rhombohedral Si<sub>3</sub>S<sub>7</sub> (R-3m, #166) by ML-r2SCAN+rVV10 => predicted least direct gap slope with log volume 0.99 eV
monoclinic CoW(PO<sub>4</sub>)<sub>2</sub> (P2<sub>1</sub>/m, #11) by ML-r2SCAN+U => predicted least direct gap slope with log volume 0.28 eV
BaNiMnF6 (P-31c) by ML-r2SCAN+U => predicted least direct gap slope with log volume 1.14 eV
orthorhombic Ca<sub>5</sub>Ga<sub>6</sub>O<sub>14</sub> (Cmc2<sub>1</sub>, #36) by ML-r2SCAN => predicted least direct gap slope with log volume -3.18 eV
monoclinic BiSnF<sub>7</sub> (P2<sub>1</sub>/c, #14) by ML-r2SCAN => predicted least direct gap slope with log volume -0.45 eV
Sc4C3 (R-3m) by ML-r2SCAN => predicted least direct gap slope with log volume 2.78 eV
RbLi2BO3 (Pnma, #62) by ML-r2SCAN+rVV10 => predicted least direct gap slope with log volume -5.97 eV
monoclinic Li<sub>3</sub>AuS<sub>5</sub> (C2, #5) by ML-r2SCAN+rVV10 => predicted least direct gap slope with log volume 0.85 eV
monoclinic Cd<sub>4</sub>HoO(FeO<sub>3</sub>)<sub>3</sub> (Cm, #8) by ML-r2SCAN (remark: 4f levels left out) => predicted least direct gap slope with log volume -1.17 eV
monoclinic Ag<sub>3</sub>SnF<sub>7</sub> (Cm, #8) by ML-r2SCAN => predicted least direct gap slope with log volume 1.34 eV
monoclinic C<sub>6</sub>H<sub>4</sub>N<sub>2</sub>S<sub>3</sub> (Cc, #9) by ML-r2SCAN+rVV10 => predicted least direct gap slope with log volume 1.03 eV
Nd2HfS5 (Pnma) by ML-r2SCAN (remark: 4f levels left out) => predicted least direct gap slope with log volume 1.34 eV
tetragonal CsMnBi (P4/nmm, #129) by ML-r2SCAN+rVV10 => predicted least direct gap slope with log volume -1.92 eV
cubic Ca<sub>4</sub>Nb<sub>6</sub>O<sub>19</sub> (I23, #197) by ML-r2SCAN => predicted least direct gap slope with log volume -0.02 eV
orthorhombic BaInAsO (Pmc2<sub>1</sub>, #26) by ML-r2SCAN+rVV10 => predicted least direct gap slope with log volume -1.88 eV
monoclinic BaTiSnO<sub>5</sub> (C2/c, #15) by ML-r2SCAN => predicted least direct gap slope with log volume -5.61 eV
tetragonal Mg<sub>3</sub>Co<sub>2</sub>F<sub>12</sub> (P-42<sub>1</sub>m, #113) by ML-r2SCAN => predicted least direct gap slope with log volume -0.65 eV
tetragonal AlGa<sub>4</sub>AgHg<sub>2</sub>S<sub>10</sub> (I-42m, #121) by ML-r2SCAN+rVV10 => predicted least direct gap slope with log volume -2.54 eV
Au3H4RbN7O (P21) by ML-r2SCAN+rVV10 => predicted least direct gap slope with log volume 1.64 eV
orthorhombic Li<sub>2</sub>TiGe<sub>3</sub>O<sub>9</sub> (Imm2, #44) by ML-r2SCAN => predicted least direct gap slope with log volume -2.30 eV
monoclinic VAs<sub>4</sub>N<sub>12</sub> (P2<sub>1</sub>, #4) by ML-r2SCAN+U => predicted least direct gap slope with log volume 0.24 eV
SrScCrCuCF7 (Pmm2) by ML-r2SCAN => predicted least direct gap slope with log volume 0.42 eV
monoclinic SrGaGeN<sub>3</sub> (P2<sub>1</sub>, #4) by ML-r2SCAN => predicted least direct gap slope with log volume -6.61 eV
Tm2Ge2O7 (Fd-3m) by ML-r2SCAN (remark: 4f levels left out) => predicted least direct gap slope with log volume -11.01 eV